Surrogate-model predictions for possibly hypothetical materials.

We ran ML-r2SCAN+rVV10 with HSE06 band edges on a film of Ti2O(0001) on rhombohedral MoS2(0001) (remark: this method failed a lab check) and found that its electron barrier is 0.64 eV.

We ran ML-r2SCAN+rVV10 with HSE06 band edges on a film of SmRh(110) on C-type Pr2O3(110) (remark: this method failed a lab check; 4f levels left out) and found that its electron barrier is 0.98 eV.

We ran ML-r2SCAN+rVV10 with HSE06 band edges on Im-3m Fe(100) on P63/mmc WS2(0001) (remark: this method failed a lab check) and found that its electron barrier is 0.58 eV.

When P42/mnm TaO2(110) on Pa-3 MgTe2(100) is calculated with ML-r2SCAN+rVV10 with HSE06 band edges (remark: this method failed a lab check), the electron barrier is 0.83 eV.

When a film of ScPt(110) on FeGa3(001) is calculated with ML-r2SCAN+rVV10 with HSE06 band edges (remark: this method failed a lab check), the electron barrier is 0.50 eV.

When I4/mmm NbPd3(112) on Fm-3m LiBr(100) is calculated with ML-r2SCAN+rVV10 with HSE06 band edges (remark: this method failed a lab check), the electron barrier is 2.66 eV.

We ran ML-r2SCAN+rVV10 with HSE06 band edges on a film of V5Si3(101) on InGaP2(112) [zincblende (110)] (remark: this method failed a lab check) and found that its electron barrier is 0.80 eV.

We ran ML-r2SCAN+rVV10 with HSE06 band edges on a film of ZrRu(111) on cubic ZnS(110) (remark: this method failed a lab check) and found that its electron barrier is 1.20 eV.

When a film of TaO2(100) on Ag3AsS4(010) is calculated with ML-r2SCAN+rVV10 with HSE06 band edges (remark: this method failed a lab check), the electron barrier is 0.49 eV.

When a film of Ta3AlC2(0001) on Zr2N2S(0001) is calculated with ML-r2SCAN+rVV10 with HSE06 band edges (remark: this method failed a lab check), the electron barrier is -0.26 eV.

When a film of hexagonal La(0001) on SmSF(001) is calculated with ML-r2SCAN+rVV10 with HSE06 band edges (remark: this method failed a lab check; 4f levels left out), the electron barrier is -0.39 eV.

When a film of Nb(110) on Y2SiO5(20-1), fit 2 is calculated with ML-r2SCAN+rVV10 with HSE06 band edges (remark: this method failed a lab check), the electron barrier is 1.84 eV.

When a film of ScPt(110) on RbSmSe2(10-11) is calculated with ML-r2SCAN+rVV10 with HSE06 band edges (remark: this method failed a lab check; 4f levels left out), the electron barrier is 0.39 eV.

When C2/m TaAs2(100) on P-4m2 AlInAs2(100) [zincblende (110)] is calculated with ML-r2SCAN+rVV10 with HSE06 band edges (remark: this method failed a lab check), the electron barrier is 0.56 eV.

When a film of NdMg2(100) on c-BN(100) is calculated with ML-r2SCAN+rVV10 with HSE06 band edges (remark: this method failed a lab check; 4f levels left out), the electron barrier is 2.89 eV.

We ran ML-r2SCAN+rVV10 with HSE06 band edges on a film of NiB(010) on CuScO2(11-20) (remark: this method failed a lab check) and found that its electron barrier is 2.37 eV.

When a film of ZrGe2(010) on Ba2HfS4(110), fit 2 is calculated with ML-r2SCAN+rVV10 with HSE06 band edges (remark: this method failed a lab check), the electron barrier is -0.41 eV.

We ran ML-r2SCAN+rVV10 with HSE06 band edges on Fm-3m Ag(111) on Pnma Sb2S3(100) (remark: this method failed a lab check) and found that its electron barrier is 0.34 eV.

When a film of TbMg(110) on MgSiN2(010) is calculated with ML-r2SCAN+rVV10 with HSE06 band edges (remark: this method failed a lab check; 4f levels left out), the electron barrier is 2.61 eV.

We ran ML-r2SCAN+rVV10 with HSE06 band edges on a film of hexagonal La(0001) on BaH2(100) (remark: this method failed a lab check) and found that its electron barrier is 0.97 eV.

We ran ML-r2SCAN+rVV10 with HSE06 band edges on a film of Ir3Si(001) on LaTaO4(001), fit 2 (remark: this method failed a lab check) and found that its electron barrier is 1.81 eV.

When a film of tetragonal MoO2(001) on SrHfO3(010) is calculated with ML-r2SCAN+rVV10 with HSE06 band edges (remark: this method failed a lab check), the electron barrier is 2.45 eV.

When Pm-3m YPt3(110) on I-42d CdSnAs2(110) is calculated with ML-r2SCAN+rVV10 with HSE06 band edges (remark: this method failed a lab check), the electron barrier is -0.24 eV.

We ran ML-r2SCAN+rVV10 with HSE06 band edges on Fm-3m LaMg3(100) on Fm-3m TbN(100) (remark: this method failed a lab check; 4f levels left out) and found that its electron barrier is -0.36 eV.

We ran ML-r2SCAN+rVV10 with HSE06 band edges on a film of ScPd3(100) on SrN6(001) (remark: this method failed a lab check) and found that its electron barrier is 1.95 eV.

When a film of LaMg(111) on SrF2(111) is calculated with ML-r2SCAN+rVV10 with HSE06 band edges (remark: this method failed a lab check), the electron barrier is 1.41 eV.

We ran ML-r2SCAN+rVV10 with HSE06 band edges on I4/mcm Nb5Si3(110) on Aea2 Si2CN4(100) (remark: this method failed a lab check) and found that its electron barrier is 2.92 eV.

When Cmcm ZrSi2(010) on I-42d SiO2(001) is calculated with ML-r2SCAN+rVV10 with HSE06 band edges (remark: this method failed a lab check), the electron barrier is 2.94 eV.

When a film of TiN(100) on SrGa4O7(001) is calculated with ML-r2SCAN+rVV10 with HSE06 band edges (remark: this method failed a lab check), the electron barrier is 0.52 eV.

When a film of CuTe(001) on ScPO4(110) is calculated with ML-r2SCAN+rVV10 with HSE06 band edges (remark: this method failed a lab check), the electron barrier is 2.22 eV.

When a film of Pt2B(0001) on CeO2(111) is calculated with ML-r2SCAN+rVV10 with HSE06 band edges (remark: this method failed a lab check), the electron barrier is 0.81 eV.

When a film of Tl(0001) on Be2C(111) is calculated with ML-r2SCAN+rVV10 with HSE06 band edges (remark: this method failed a lab check), the electron barrier is 1.11 eV.